Surrogate-model predictions

Formula & Symmetry & Case & Method & Remark & Result \\
\hline
alpha-Al2O3 & R-3c & C_O-Fe_Al pair & ML-predicted HSE06 & - & fixed-charge binding energy for C_O(+1) + Fe_Al(0) → C_O–Fe_Al(+1) 1.81 eV \\
β-Ga2O3 & - & complex of a Be atom occupying a Ga site and an extra, interstitial Fe atom & ML-HSE06 & shallow levels aren't counted & +1/0 thermodynamic level (from VBM) 2.75 eV \\
zinc-blende GaAs & - & fluorine substituting for arsenic beside boron in place of one gallium atom & ML-HSE06 & shallow levels aren't counted & transition level for +2/0 relative to the VBM 0.69 eV \\
quartz-type GeO2 & - & nearest-neighbour configuration of Sn substituting for Ge and a single Mg atom replacing Ge & estimated HSE06 & shallow levels aren't counted & +1/0 level, VBM-referenced 0.91 eV \\
wurtzite AlN & - & Sn at an Al site next to Te in place of one N atom & ML-HSE06 & shallow levels aren't counted & +2/0 ionization level above the VBM 3.56 eV \\
ZnTe & F-43m & V_Zn-V_Zn complex & estimated HSE06 & - & association energy for v_Zn(0) + v_Zn(0) → v_Zn–v_Zn(0) 0.98 eV \\
orthorhombic Si2N2O & - & one K atom in an interstitial position and an interstitial Li atom side by side & ML-estimated HSE06 & - & binding energy of the neutral pair 3.3 eV \\
silicon & - & Sb substituting for Si adjacent to Ag at a site normally held by Si & estimated HSE06 & - & complex binding energy for total charge +1 0.32 eV \\
SiGe, ordered as zinc blende (the real alloy is random) & - & Au on Si's site next to interstitial Co & ML-HSE06 & - & binding energy of the complex formed via Au_Si(-1) + Co_i(+1) → Au_Si–Co_i(0) 0.81 eV \\
α-quartz SiO2 & P3221 & F at an interstitial site as a nearest neighbour of the N interstitial & ML-predicted HSE06 & - & binding energy for E_F pinned at the conduction band's bottom -0.5 eV \\
2H-MoS2 & P63/mmc & Te occupying one S site immediately neighbouring Si substituting for Mo & ML-estimated HSE06 & - & neutral-state association energy 0.35 eV \\
zinc-blende InP & F-43m & chlorine interstitial beside phosphorus in place of one indium atom & surrogate HSE06 & - & complex binding energy for total charge +1 1.34 eV \\